Approximate values: calculated results with some random noise added.

For the junction between CaTi0.5Hf0.5O3 and SrGeO3 on SrTiO3(001), approximate dielectric-dependent hybrid + SOC gives the Ev(CaHf0.5Ti0.5O3) - Ev(SrGeO3) as -0.38 eV.
With exchange and correlation described by approximate HSE06 + SOC, the Ev(Al0.375Ga0.625P0.625Sb0.375) - Ev(In0.1875Al0.75Ga0.0625As) for Al0.375Ga0.625P0.625Sb0.375/In0.1875Al0.75Ga0.0625As on GaAs0.625Sb0.375(001) is 0.38 eV.
The approximate HSE06 + SOC prediction for the Ev(CdTe) - Ev(Hg0.5625Zn0.125Mg0.3125Te) of the junction between CdTe and Hg0.5625Zn0.125Mg0.3125Te on CdTe(001) is -0.13 eV.
At the approximate HSE06 + SOC level, the Ev(Hg0.25Zn0.6875Mg0.0625Te) - Ev(Zn0.3125Mg0.6875Se0.375Te0.625) for the junction between Hg0.25Zn0.6875Mg0.0625Te and Zn0.3125Mg0.6875Se0.375Te0.625 on CdSe0.75Te0.25(001) is about 0.56 eV.
According to approximate HSE06 + SOC, the Ev(InP) - Ev(In0.6875Al0.0625Ga0.25As0.75P0.25) for the junction between InP and In0.6875Al0.0625Ga0.25As0.75P0.25 on InP(110) equals about -0.1 eV.
The Ev(Hg0.5Zn0.5S0.0625Se0.9375) - Ev(Zn0.375Mg0.625Se) for the junction between Hg0.5Zn0.5S0.0625Se0.9375 and Mg0.625Zn0.375Se on InP(001), according to approximate HSE06 + SOC, is 0.71 eV.
